A fitted model's guesses for real and hypothetical materials

compound, symmetry, case, method, remark, result
monoclinic Ca5SnTe6, C2/m, V_Te, ML-HSE, further charges may be stable, (+/0) level relative to the valence band maximum 1.45 eV
GdBiTe3, R3m, -, ML-GW (G₀W₀@r2SCAN), -, estimated E_g 1.48 eV
rhombohedral As2Se2S, R-3m, -, ML-HSE, -, estimated E_g 0.91 eV
(10-1) triclinic Li4PuNi3O10 surface, P1, -, ML-r2SCAN+U, -, ionization potential (IP) 5.55 eV